# Approximate values from a learned model for real and hypothetical materials

formula, symmetry, theory, hole effective mass m_p* [m_0]
PbZr3O4Cl6, Fm-3m, ML-DFT (r2SCAN), 1.19